Q: What does ML-r2SCAN meta-GGA give for Li3Sm2Ti2VO11 (P4/nmm, No. 129) (at 300 K)?
A: The lattice thermal diffusivity is 1.47 mm²/s.

Task: estimate the ML-r2SCAN+U result for CuMo(PO4)2 (P2_1/m, No. 11) (at 300 K).
Answer: lattice thermal diffusivity 2.35 mm²/s

Task: estimate the ML-r2SCAN meta-GGA result for shimazakiite-4O (Ca2B2O5) (at 300 K).
Answer: lattice thermal diffusivity 1.49 mm²/s

Q: What does ML-r2SCAN+U give for Ba2CaFeF6 (Fm-3m) (at 300 K)?
A: The lattice thermal diffusivity is 0.69 mm²/s.